# Surrogate-model predictions for known or invented materials (not first-principles results)

Crystal, Theory, Remark, Formation energy [eV atom⁻¹]
amorphous Ga₄As₅₀Te₃₉S₇, ML-r²SCAN+D3, a learned potential made the glass, 0.1
amorphous (Al₂O₃)₀.₂₉₉(La₂O₃)₀.₂₇₆(SiO₂)₀.₂₃₆(TiO₂)₀.₁₈₉, ML-r²SCAN, a learned potential made the glass, -3.4
amorphous Si₈As₃₉Se₅₃, ML-r²SCAN+D3, a learned potential made the glass, -0.1
amorphous Ge₆₂S₃₈, ML-r²SCAN+D3, a learned potential made the glass, -0.1
amorphous (Al₂O₃)₀.₇₄(La₂O₃)₀.₁₈₃(SiO₂)₀.₀₇₇, ML-r²SCAN, a learned potential made the glass, -3.3
amorphous Si₁₂Te₁₇Se₇₁, ML-r²SCAN+D3, a learned potential made the glass, -0.1
amorphous Si₀.₈₆Sr₀.₁₄O₁.₄₄₇N₀.₂₇₆, ML-r²SCAN, a learned potential made the glass, -2.6
amorphous Sb₁₃Se₇₁S₁₆, ML-r²SCAN+D3, a learned potential made the glass, 0.0